# Values estimated by a neural network for real and hypothetical materials (not calculations)

Compound & Symmetry & Theory & Result \\
\hline
Ag$_4$Au & No. 10 & ML-r²SCAN & Drude plasma energy ħΩ_p 8.21 eV \\
GeNbTc(0001) & No. 189 & ML-r²SCAN & surface energy γ 2.29 J/m^2 \\